intermetallic Ce₃Fe₂Zn₂ [Pbcm, #57] | ML-r2SCAN | Fermi-level density of states 1.06 per eV per atom
RaMg₂(SbO₄)₂ [R3̄, #148] | ML-r²SCAN shifted to the HSE06 gap | Δn(589 nm) 0.0186
NiAsS (nickel sulfarsenide) [P2₁/c, #14] | ML-r2SCAN | ρ × λ (best axis) 18.0 ×10⁻¹⁶ Ω m²
cesium strontium uranium chloride (CsSrUCl₆) [P3̄1c, #163] | ML-r²SCAN+U+rVV10 shifted to the HSE06 gap | photon energy hν at the 10 per micron onset of direct absorption 4.14 eV
Sr2Cu4CaGe3 [C222] | ML-r2SCAN | elastic stiffness constant C13 46 GPa
I₂MgGeC [P4/mmm, #123] | ML-r2SCAN | Fermi-level density of states 0.084 per eV per atom
intermetallic HfCuIn₄ [Pm3̄n, #223] | ML-r2SCAN | L* (CIELAB colour) 83.4
intermetallic Ru₅NiZn₄ [P4/mmm, #123] | ML-r2SCAN | maximum sphere-projected spin moment 0.82 Bohr magnetons